Estimates, from a fitted model

Columns: ML-estimated Debye temperature Θ_D [kelvin]; ML-estimated highest phonon frequency [cm-1]; ML-estimated Vickers hardness [GPa]
Ti3Al0.41Ga0.59, 457 329 6.9
O16P4PbV2, 411 1291 6.1
Co2Sb2Sr, 222 243 3.8
EuNiSi3, 403 387 7.3
Ba5Sb2, 143 119 1.1
AlCo4Ru3, 447 302 4.2
BaSP, 245 451 2.9
CuCl0.03F0.97, 228 346 1.2
C6Y, 546 1680 19
As12CeHf4, 310 259 5.8
TbMg2Cu5.4Pd3.6, 296 291 5.3
Nb0.8Mo0.2B2, 839 826 25
Cu2Se4SnSr, 218 245 2.0
B2Ni3, 528 685 13
CuEr2KO4, 361 656 5.9
NaNiO4P, 557 1118 5.4
MgAu2P, 176 310 2.7
BaCaN2Zn, 318 650 4.8
LiPPd2, 249 473 4.2
As2MnTi4, 409 365 9
Al2Ta, 417 420 7.3
AsPdY, 285 208 4.3
Lu4Re2S8, 241 378 4.1
Ca2MgGe3, 332 282 4.1
Cr0.97Ru0.03, 604 327 6.6
AgHoSi, 337 292 4.8
ScNiP, 532 370 8
Mn3NbRh, 380 301 7.2
CScTa2 [P63/mmc, no. 194], 332 632 7.0
FeSn3, 262 208 2.9
B2Mn2.66Ni0.25Rh4.75, 369 496 6.9
Fe2PtSe3, 205 261 2.0